brown phase BaCuNd2O5 by ML-r²SCAN => vibrational energy at 0 K 50 meV per atom
Bi2LiNpO6 (space group P21/c, No. 14) by ML-r²SCAN => vibrational energy at 0 K 52 meV per atom
AlGeTe (space group R-3m, No. 166) by ML-r²SCAN+rVV10 => vibrational energy at 0 K 35 meV per atom
AgO2RbSeZr (space group P21/m, No. 11) by ML-r²SCAN => vibrational energy at 0 K 40 meV per atom
N4YZr3 (space group P63/mmc, No. 194) by ML-r²SCAN => vibrational energy at 0 K 62 meV per atom
B2CCaIr2 (space group P4mm, No. 99) by ML-r²SCAN => vibrational energy at 0 K 68 meV per atom
MgMn3Co2Se2S6 (space group P21/c) by ML-r²SCAN => vibrational energy at 0 K 38 meV per atom
WSi2N4 (space group R3m) by ML-r²SCAN => vibrational energy at 0 K 104 meV per atom